an ML model of the study of a defect (r2SCAN, against HSE06's band edges) gives Mn_Li in Li3SbS4 (lithium thioantimonate) in Pmn2_1, no. 31 (remark: further charges may be stable) an energy of formation of the defect with the Fermi energy at the gap centre, in the growth limit that favours it of 0.33 eV. ML-r2SCAN predicts that C and O on each other's sites in Ti3C2O in Immm (charge: 0) has an antisite pair formation energy (nearby sites) of -0.09 eV.